Machine-learning estimates, not calculations

## AuSn$_4$(010)/Nb$_2$B$_3$(010) interface
ML-estimated r²SCAN+rVV10 results
work of separation W$_{sep}$: 2.56 J m⁻²

## NbSi$_2$(10$\bar{1}$0)/ThNi$_2$(10$\bar{1}$1) interface
ML-estimated r²SCAN+rVV10 results
work of separation W$_{sep}$: 3.63 J m⁻²